compound & symmetry & method & remark & result \\
\hline
As2NiRb2 & Cmcm & ML-r2SCAN & - & ΔEf -0.51 eV atom⁻¹ \\
Ta3Sn/AlSb(001) & - & ML-r2SCAN & - & interface energy per unit area 1.01 J m-2 \\
SrSc2O3 & P-3m1 & ML-r2SCAN & - & G 93 GPa \\
a-Al0.52Sn0.3Hf0.18O0.764N0.651 & - & ML-r2SCAN & a learned potential made the glass & DC dielectric constant 15.7 \\